Estimates for ideal, clean interfaces

{"compound": "YOF(0001) covered by Sr(0001)", "method": "ML-predicted r2SCAN+rVV10", "remark": "this method failed a lab check: work of separation", "ideal work of separation [J/m²]": 0.46}
{"compound": "P63/mmc AlTi4N3(0001) on P63/mcm Hf5Ge3(0001)", "method": "ML-predicted r2SCAN+rVV10", "ideal work of separation [J/m²]": 4.1}
{"compound": "NbIr3(111) covered by Pd3Sn(110)", "method": "ML-predicted r2SCAN+rVV10", "ideal work of separation [J/m²]": 3.81}
{"compound": "LaPb3(110) covered by Cu3Al(001)", "method": "ML-predicted r2SCAN+rVV10", "ideal work of separation [J/m²]": 1.82}
{"compound": "ferroelectric orthorhombic HfO2(100) covered by PdGa(100)", "method": "ML-predicted r2SCAN+rVV10", "remark": "this method failed a lab check: work of separation", "ideal work of separation [J/m²]": 1.19}
{"compound": "Th(111) covered by LiPd(10-11)", "method": "ML-predicted r2SCAN+rVV10", "ideal work of separation [J/m²]": 2.38}
{"compound": "AcCl3(10-10) covered by LaSb(100)", "method": "ML-predicted r2SCAN+rVV10", "remark": "this method failed a lab check: work of separation", "ideal work of separation [J/m²]": 0.38}
{"compound": "Co2MnSn(111) covered by Nb6C5(110)", "method": "ML-predicted r2SCAN+rVV10", "ideal work of separation [J/m²]": 4.44}
{"compound": "Ba2HfS4(001) covered by TiRe(110)", "method": "ML-predicted r2SCAN+rVV10", "remark": "this method failed a lab check: work of separation", "ideal work of separation [J/m²]": 1.74}
{"compound": "CaSO4(100) covered by RbDyO2(0001)", "method": "ML-predicted r2SCAN+rVV10", "ideal work of separation [J/m²]": 0.35}
{"compound": "SrAgP(10-10) covered by MnPt(101)", "method": "ML-predicted r2SCAN+rVV10", "remark": "this method failed a lab check: work of separation", "ideal work of separation [J/m²]": 1.58}
{"compound": "SrBiO3(010) covered by PdSi(101)", "method": "ML-predicted r2SCAN+rVV10", "remark": "this method failed a lab check: work of separation", "ideal work of separation [J/m²]": 2.1}
{"compound": "HfPdSn(100) covered by ZnF2(110)", "method": "ML-predicted r2SCAN+rVV10", "ideal work of separation [J/m²]": 1.33}
{"compound": "KNdTe2(10-11) covered by Re(10-10)", "method": "ML-predicted r2SCAN+rVV10", "remark": "this method failed a lab check: work of separation", "ideal work of separation [J/m²]": 1.35}
{"compound": "FeNi(101) covered by LaGa2(0001)", "method": "ML-predicted r2SCAN+rVV10", "ideal work of separation [J/m²]": 3.36}
{"compound": "La4O4Se3(100) covered by GaAs(111)A", "method": "ML-predicted r2SCAN+rVV10", "ideal work of separation [J/m²]": 0.6}